Machine-learning estimates, not calculations

Crystal	Functional	Remark	Ideal work of separation [J/m2]
Al(111) deposited on UO3(110)	ML-estimated r2SCAN+rVV10	this method failed a lab check: work of separation	1.73
Li(110) deposited on LaRhO3(100)	ML-estimated r2SCAN+rVV10	this method failed a lab check: work of separation	3.41
Pm-3m CsHgF3(100) on P63mc MgTe(10-10)	ML-estimated r2SCAN+rVV10	-	1.51
Cu2GeTe3(010) deposited on CrO2(100)	ML-estimated r2SCAN+rVV10	-	0.9
Ni2In3(10-10) deposited on Ra(110)	ML-estimated r2SCAN+rVV10	-	1.73
BaCu2O2(100) deposited on MnTiO3(01-12)	ML-estimated r2SCAN+rVV10	-	1.5
OsSi(100) deposited on CaIn2P2(0001)	ML-estimated r2SCAN+rVV10	-	2.63
Immm Nb3B4(001) on I222 Ag2BaSnSe4(010)	ML-estimated r2SCAN+rVV10	this method failed a lab check: work of separation	2.23
YGe3(010) deposited on LaCuO3(01-12)	ML-estimated r2SCAN+rVV10	-	6.65
F-43m YNiBi(110) on Pnma Ca3SiO(100)	ML-estimated r2SCAN+rVV10	-	1.53
spinel-structured ZnGa2O4(001) with a Pd(111) overlayer	ML-estimated r2SCAN+rVV10	this method failed a lab check: a work of adhesion's change between two substrates	1.4
TaSb2(20-1) deposited on BaMg2As2(10-11)	ML-estimated r2SCAN+rVV10	this method failed a lab check: work of separation	0.66
CsICl2(01-12) deposited on BaMg2Bi2(0001)	ML-estimated r2SCAN+rVV10	-	0.31
R-3m KLaO2(10-14) on Fm-3m HfO2(110)	ML-estimated r2SCAN+rVV10	-	1.74
Co2AlSi2(01-11) deposited on NiB(111)	ML-estimated r2SCAN+rVV10	-	3.03
Pnma Co2Si(001) on Fm-3m DyH2(111)	ML-estimated r2SCAN+rVV10	-	2.46